amorphous W63B21Hf16; ML-DFT (r2SCAN) (remark: a learned potential made the glass); per-atom formation energy: 0.10 eV per atom
GeMoO5 [Pm]; ML-hybrid DFT (HSE06); clamped-ion dielectric permittivity ε(∞): 4.08
GeS4 [P-4]; ML-r²SCAN+rVV10; electron band mass: 1.04 m_0
BaKB3O6 [Cmce]; ML-r²SCAN and HSE06; clamped-ion dielectric permittivity ε(∞): 2.47